Estimates, from a fitted model

# ML-estimated compression modulus [GPa]
ZnBr2O6 | 20.8
RhTi2C (#194) | 198
Ba0.08MnP0.92Se3 | 32.7
Ta2MgN | 200
Al3C2 (#62) | 170
Ti6Si2O | 156
Zr0.97Y0.03O1.971 | 181
V2TiO7 | 58
Ca3TeO6 | 130
DyEu2 | 14.6
ReSrH9 | 26.5
NbAgGe | 146
Ni0.9Co0.1 | 191
Nb2SnH | 148
NiPbBa3O6 | 97
GdHBr2 | 29.9